Approximate values from a learned model:

At the ML-r²SCAN with HSE06 band edges level, a C-for-N substitution in Li8N2Te (I4_1md, No. 109) (remark: further charges may be stable) shows a trap level Et − Ev (1+/0) of 0.80 eV.
According to ML-HSE06 hybrid DFT, an Al-for-Mg substitution in SnMg2O4 (Pbam, No. 55) (remark: further charges may be stable) has a trap level Et − Ev (1+/0) of 4.54 eV.
At the ML-HSE06 hybrid DFT level, a Nb-on-In antisite in NbInSr2O6 (Fm-3m, No. 225) (remark: further charges may be stable) shows a trap level Et − Ev (1+/0) of 4.21 eV.
At the ML-r²SCAN with HSE06 band edges level, a Ga-for-Mg substitution in MgB2C2 (Cmce, No. 64) (remark: further charges may be stable) shows a trap level Et − Ev (1+/0) of 1.52 eV.
According to ML-HSE06 hybrid DFT, H on Ta's site in TaHSe2 (R3m) (remark: further charges may be stable) has a trap level Et − Ev (1+/0) of 0.52 eV.
At the ML-r²SCAN with HSE06 band edges level, a F-for-O substitution in ZrCa6O8 (Fm-3m, No. 225) (remark: further charges may be stable) shows a trap level Et − Ev (1+/0) of 5.25 eV.
At the ML-HSE06 hybrid DFT level, W on Nb's site in NbO(AsO4) (P4/n) (remark: further charges may be stable) shows a trap level Et − Ev (1+/0) of 3.55 eV.
According to ML-HSE06 hybrid DFT, a Li-on-O antisite in ErLi5O4 (P2/c, No. 13) (remark: further charges may be stable; 4f levels left out) has a trap level Et − Ev (1+/0) of 4.89 eV.
At the ML-r²SCAN with HSE06 band edges level, a Zn-on-Se antisite in Bi6Ni2Zn3Se12S4 (P-1, No. 2) (remark: further charges may be stable) shows a trap level Et − Ev (1+/0) of 0.76 eV.
According to ML-DD-RSH-CAM, F on S's site in C20H13IO2S (P-1) (remark: further charges may be stable) has a trap level Et − Ev (1+/0) of 1.26 eV.
According to ML-DD-RSH-CAM, a vacancy on the S sublattice in U2KS6 (R32, No. 155) (remark: further charges may be stable) has a trap level Et − Ev (1+/0) of 1.39 eV.
According to ML-HSE06 hybrid DFT, a Pb-for-Bi substitution in BiOCl (P4/nmm, No. 129) (remark: further charges may be stable) has a trap level Et − Ev (1+/0) of 0.70 eV.
At the ML-r²SCAN with HSE06 band edges level, N on Sn's site in SrCaSn (Pnma) (remark: further charges may be stable) shows a trap level Et − Ev (1+/0) of 0.42 eV.
At the ML-HSE06 hybrid DFT level, a vacancy on the P sublattice in MgBeSi2P4 (I-4, No. 82) (remark: further charges may be stable) shows a trap level Et − Ev (1+/0) of 1.03 eV.
At the ML-HSE06 hybrid DFT level, Al on Mg's site in BaMgO2 (Cmcm) (remark: further charges may be stable) shows a trap level Et − Ev (1+/0) of 4.69 eV.
According to ML-r²SCAN+rVV10 with HSE06 band edges, an O-for-As substitution in InAs (F-43m, No. 216) (remark: further charges may be stable) has a trap level Et − Ev (1+/0) of 0.40 eV.